ML-r2SCAN+rVV10 with HSE06 band edges gives monolayer phosphorene on Pt(110) (remark: this method failed a lab check) a Schottky barrier Φn of 0.42 eV.
ML-r2SCAN+rVV10 gives the LiYF₄(101)/Rh(111) interface (remark: this method failed a lab check) a work of interfacial separation per unit area of 0.54 J m⁻².
ML-r2SCAN predicts that the (041) surface of Sn2Pt5Ge in Pbam has a work function Φ of 4.88 eV.
ML-r2SCAN predicts that the (110) surface of Bi3ScO6 in Cmc21 has a meta-GGA (r2SCAN) adsorption energy for *O of 2.50 eV.
ML-HSE06 + spin-orbit coupling predicts that the interface of In₀.₀₆₂₅Al₀.₈₇₅Ga₀.₀₆₂₅As with Al₀.₈₇₅In₀.₁₂₅P, coherently strained to (001)-oriented GaAs (remark: this method failed a lab check) has a conduction band discontinuity ΔEc (positive if higher in In₀.₁₂₅Al₀.₈₇₅P) of -0.37 eV.
ML-r2SCAN predicts that BaSrZn2F8 in I-4 (at 300 K) has a lattice thermal conductivity κ_pure of isotopically pure material of 1.13 W m-1 K-1.
ML-HSE06 gives CaNi5Si2 in Immm an estimated band gap of 0.00 eV.
ML-r2SCAN+rVV10 with HSE06 band edges predicts that the trigonal SrMg₂N₂(0001)/orthorhombic Bi₂GeO₅(110) interface has a valence band discontinuity ΔEv (positive if higher in SrMg₂N₂) of 2.12 eV.
ML-r2SCAN predicts that amorphous Si92La8 oxynitride with 25% N (remark: a learned potential made the glass) has a formation energy of -2.43 eV per atom.
ML-r2SCAN with HSE06 band edges gives antisite tin on the indium sublattice (Sn_In) in ZnIn₂SnP₄ in I4̄2m (optimal growth conditions for forming the defect) (remark: further charges may be stable) a defect formation energy with EF halfway between the VBM and CBM of -0.01 eV.
ML-r2SCAN predicts that HoScH₄ in P4/mmm has a ΔEf of -0.76 eV per atom.
ML-HSE06 + spin-orbit coupling gives the interface of Ge with In₀.₃₁₂₅Al₀.₆₈₇₅As₀.₉₃₇₅Sb₀.₀₆₂₅, coherently strained to (110)-oriented AlAs (remark: this method failed a lab check) a valence band discontinuity ΔEv (positive if higher in Ge) of 0.68 eV.
ML-HSE06 + spin-orbit coupling gives the interface of In₀.₀₆₂₅Al₀.₉₃₇₅As₀.₄₃₇₅P₀.₅₆₂₅ with AlP₀.₂₅As₀.₇₅, coherently strained to (001)-oriented GaAs (remark: this method failed a lab check) a valence band discontinuity ΔEv (positive if higher in In₀.₀₆₂₅Al₀.₉₃₇₅As₀.₄₃₇₅P₀.₅₆₂₅) of -0.07 eV.
ML-r2SCAN on a learned potential's paths gives Si migration by the vacancy mechanism in YSi2 in P6/mmm (path: the easiest) an E_mig of 0.25 eV.
ML-r2SCAN+rVV10 with HSE06 band edges gives the orthorhombic TiGe₂(111)/cubic RuSi(100) interface (remark: this method failed a lab check) a Schottky barrier Φn of 0.39 eV.
ML-r2SCAN+rVV10 gives YIn₂AlSe₆ in C2/c a K0 of 35.7 GPa.
ML-r2SCAN+rVV10 predicts that the ZrSiS/single-layer HfSe₂ junction has an ideal work of separation (unrelaxed) of 0.27 J m⁻².
ML-r2SCAN predicts that BeB2O4 in I4cm has an average electron effective mass of 0.65 m₀.
ML-r2SCAN+rVV10 predicts that Ga₁₂H₁₂BN₈Fe (11̄0) in P1̄ (from the bulk band edges) has an ionisation energy of 4.59 eV.
ML-r2SCAN+rVV10 with HSE06 band edges predicts that the cubic ScAl₃(110)/cubic Lu₂O₃(110) interface (remark: this method failed a lab check) has a Schottky barrier Φn of 1.24 eV.
ML-r2SCAN gives CaCdSb₂ in P2/m a Drude plasma frequency of 1.46 eV.
ML-r2SCAN+rVV10 predicts that a neutral Te vacancy in PbSi3Te4 in Pm-3m (Te-rich) has an E_form of 1.53 eV.
ML-r2SCAN gives Ca₂Rh₃CuGe₄ in P4̄m2 a ΔEf of -0.65 eV per atom.
ML-r2SCAN+rVV10 gives Cs₂Mg₂BiSb in P4mm an estimated band gap of 1.17 eV.